Values estimated by a neural network for known or invented materials (not first-principles results):

ML-r²SCAN+rVV10 gives HgSn3Cu2GeTe7 (space group I-4) a product of resistivity and electron mean free path along the most favourable axis of 291 ×10⁻¹⁶ Ω m².

ML-r²SCAN+rVV10 gives Ir3BiIn2Ba6N3 (space group P4/mmm) a fraction of daylight transmitted by a 10-nm-thick film of 46.6 %.